Rough figures, taken from calculations and perturbed at random

{"formula": "o-HfO2", "sg": "Pca21", "case": "oxygen–titanium defect pair (O_i–Ti_Hf)", "xc": "approximate DFT-HSE06", "pair binding energy (neutral pair from neutral constituents, energy cost of separating the pair) [eV]": 0.78}
{"formula": "diamond-cubic Ge", "sg": "Fd-3m", "case": "arsenic–arsenic defect pair (As_Ge–As_Ge)", "xc": "approximate DFT-HSE06", "pair binding energy (Fermi level in the middle of the gap, energy cost of separating the pair) [eV]": -0.28}
{"formula": "low quartz (O2Si)", "case": "zirconium–carbon defect pair (Zr_Si–C_Si)", "xc": "approximate DFT-HSE06", "pair binding energy (Fermi level at the valence band maximum, energy cost of separating the pair) [eV]": 0.8}
{"formula": "4H-CSi", "sg": "P63mc", "case": "germanium–gallium defect pair (Ge_Si–Ga_Si)", "xc": "approximate DFT-HSE06", "pair binding energy (Fermi level in the middle of the gap, energy cost of separating the pair) [eV]": 0}
{"formula": "bixbyite In2O3", "case": "fluorine–carbon defect pair (F_O–C_O)", "xc": "approximate DFT-HSE06", "pair binding energy ((C_O-F_O)′ formed from C_O^•• + F_O^• + 4 e⁻, energy cost of separating the pair) [eV]": 0.35}
{"formula": "beta-Ga2O3", "case": "hafnium–hafnium defect pair (Hf_Ga–Hf_Ga)", "xc": "approximate DFT-HSE06", "pair binding energy ((Hf_Ga-Hf_Ga)^•• formed from Hf_Ga^• + Hf_Ga^•, energy cost of separating the pair) [eV]": -0.42}
{"formula": "diamond cubic Si", "sg": "Fd-3m", "case": "In on Si's site next to Pt on Si's site", "xc": "approximate DFT-HSE06", "pair binding energy ((In_Si-Pt_Si)^• formed from In_Si^× + Pt_Si^•, energy cost of separating the pair) [eV]": 1.41}
{"formula": "hexagonal GaN", "case": "vacancy–silicon defect pair (v_Ga–Si_Ga)", "xc": "approximate DFT-HSE06", "pair binding energy (Fermi level at the conduction band minimum, energy cost of separating the pair) [eV]": 2.06}
{"formula": "zinc-blende AsGa", "case": "zinc–gallium defect pair (Zn_Ga–Ga_As)", "xc": "approximate DFT-HSE06", "pair binding energy (Fermi level at the conduction band minimum, energy cost of separating the pair) [eV]": -0.77}
{"formula": "monoclinic ZrO2", "sg": "P21/c", "case": "Sr on Zr's site next to Sr on Zr's site", "xc": "approximate DFT-HSE06", "remark": "the host may rearrange around Sr_Zr–Sr_Zr(0); the host may rearrange around Sr_Zr(0)", "pair binding energy (neutral pair from neutral constituents, energy cost of separating the pair) [eV]": 1.16}
{"formula": "rock-salt MgO", "case": "vacancy–aluminum defect pair (v_O–Al_Mg)", "xc": "approximate DFT-HSE06", "pair binding energy ((Al_Mg-v_O)^• formed from Al_Mg^• + v_O^×, energy cost of separating the pair) [eV]": -0.28}
{"formula": "h-BN", "sg": "P63/mmc", "case": "hydrogen–carbon defect pair (H_i–C_N)", "xc": "approximate DFT-HSE06", "pair binding energy ((C_N-H_i)^× formed from C_N′ + H_i^•, energy cost of separating the pair) [eV]": 2.68}